Estimated by a model fitted to DFT

Calculations on F_O with a neighbouring V_O in charge state +3 in bixbyite Sc2O3 with ML-estimated HSE06 yield a migration enthalpy of 1.04 eV.

Calculations on the Ni_In–V_In complex with charge +4 in In2O3 (Ia-3) (bixbyite) with ML-predicted r2SCAN yield a migration barrier of 2.64 eV.

Calculations on Au on interstitial sites with charge -1 in wurtzite BeO with surrogate r2SCAN yield an activation energy for migration of 0.96 eV.

Calculations on Mn on interstitial sites with charge +1 in InGaAs2 (ordered zinc-blende) with ML-r2SCAN yield a long-range migration barrier of 0.35 eV.

Calculations on interstitially diffusing As in charge state -1 in GaP (zinc-blende) with surrogate r2SCAN yield a migration barrier of 0.84 eV.

Calculations on diffusing N interstitials in charge state -1 in HfO2 (polar orthorhombic) with ML-predicted HSE06 yield a hopping barrier for long-range diffusion of 1.03 eV.

With ML-estimated r2SCAN, we obtain for Fe_Zn–V_Zn pair [+1] in ZnSe (zinc-blende) a kinetic barrier to long-range diffusion of 1.73 eV.

Calculations on interstitial vanadium diffusion in β-Si<sub>3</sub>N<sub>4</sub> (P6<sub>3</sub>/m) (q = 0) with ML-estimated HSE yield a migration barrier of 0.67 eV.

Calculations on the 0 state of mobile interstitial Co in ZrO2 (monoclinic) with estimated HSE06 yield an energy barrier for diffusion (excluding formation) of 2.03 eV.

With ML-predicted r2SCAN, we obtain for H migration by the interstitial mechanism in LaAlO3 (R-3c) (rhombohedral, charge +1) a migration barrier of 0.48 eV.

With surrogate r2SCAN, we obtain for migration of interstitial Cu in YF3 (Pnma) (orthorhombic, charge 0) a rate-limiting migration barrier of 0.65 eV.

With ML-estimated r2SCAN, we obtain for Pd interstitial with charge 0 in Ga2O3 (C2/m) (β-phase) an activation energy for migration of 0.31 eV.

With ML-r2SCAN, we obtain for the -2 state of substitutional Sr on the Mg sublattice diffusing with a Mg vacancy in MgO (Fm-3m) (rock-salt) a migration barrier of 2.53 eV.

With estimated r2SCAN, we obtain for substitutional N on the O sublattice diffusing with a O vacancy, q = -1 in GeO2 (rutile) a migration enthalpy of 3.61 eV.

Calculations on Hf in interstitial configuration carrying total charge +1 in zinc-blende GaAs with surrogate HSE06 yield a hopping barrier for long-range diffusion of 2.06 eV.

Calculations on interstitial Zr atoms in charge state +2 in SiGe, ordered as zinc blende (the real alloy is random) with ML-predicted r2SCAN yield a diffusion barrier of 1.97 eV.

With ML-r2SCAN, we obtain for Mo_int^+2 in SiC (F-43m) (3C) a long-range migration barrier of 2.49 eV.

Calculations on interstitial Pt carrying total charge +4 in TiO2 (anatase) with ML-HSE06 yield a migration barrier of 1.9 eV.

With estimated r2SCAN, we obtain for Fe_Sn with a neighbouring V_Sn [-5] in SnO2 (P42/mnm) (rutile) an energy barrier for diffusion (excluding formation) of 2.14 eV.

With ML-predicted r2SCAN, we obtain for Hf_int [+2] in WS2 (P63/mmc) (bulk 2H) a long-range migration barrier of 1.56 eV.

With ML-predicted r2SCAN, we obtain for Nb in interstitial configuration with charge +3 in ZnTe (zinc-blende) a migration energy of 1.42 eV.

With ML-estimated HSE06, we obtain for Ti in interstitial configuration, q = +1 in InP (F-43m) (zinc-blende) an energy barrier for diffusion (excluding formation) of 1.39 eV.

Calculations on Mo_int with charge +2 in zinc-blende ZnS with surrogate r2SCAN yield a migration enthalpy of 1.07 eV.

Calculations on interstitial Mg, q = 0 in C (diamond-cubic) with surrogate r2SCAN yield a rate-limiting migration barrier of 1.81 eV.